non-crystalline silicon scandium oxynitride (Sc/(Si+Sc) = 0.42, N/(N+O) = 0.28) by an ML model of a learned potential → ρ 3.1 g/cm^3
Y3Bi17B3IrO36 (R3m, #160) by ML-HSE06 → electronic dielectric constant 5.2
RaBi2O4 (Cmcm) by ML-PBE0 → electronic dielectric constant 5.6
ZrRh2Al (I4/mmm, #139), (112) surface plane by ML-RPBE → ΔE_Cl (RPBE) -1.6 eV
Zr5CuTi3 (P-62m, #189), (21-31) surface plane by ML-PBEsol → surface energy γ 2.0 J/m2
BaLu2Se4 (Pnma) by ML-r2SCAN+rVV10 → hole mass 0.7 m_e
SrSnO3/YLuO3 on K0.5Na0.5NbO3(001) by an ML model of a dielectric-dependent hybrid with spin–orbit coupling (remark: this method failed a lab check) → band offset VBM(SrSnO3) − VBM(YLuO3) -1.3 eV
Hf (P63/mmc, #194), P as a dilute alloying solute by ML-r2SCAN → heat of solution with respect to the pure elemental solute -0.8 eV
Mo (110)/Li2O (110) (antifluorite type) by ML-r2SCAN+rVV10 with HSE06 band edges → n-type Schottky barrier 2.9 eV
CeY6Ta4Be2Ge10 (Cmc21, #36) by ML-r2SCAN → ħω_p 2.0 eV
1L antimonene/Bi (01-12) by ML-r2SCAN+rVV10 → energy per unit area to separate the interface into unrelaxed slabs 0.3 J/m2
ZrPd (Pm-3m, #221), (111) surface plane by ML-r2SCAN+rVV10 → work function 3.6 eV
Cs2SnZrSe4 (Fddd, #70), (001) surface plane by ML-r2SCAN → VBM depth below vacuum 4.4 eV
Cs2ReBr5Cl (I4mm, #107) by ML-HSE06 → predicted E_gap 2.8 eV
Ag(C5H5N)(SCN) (R3m, #160) by ML-r2SCAN → electronic dielectric constant 3.2
RbNaS (P4/nmm, #129), at a temperature of 300 K by ML-r2SCAN → lattice contribution to thermal conductivity in the isotopically pure limit 1.9 W/m-K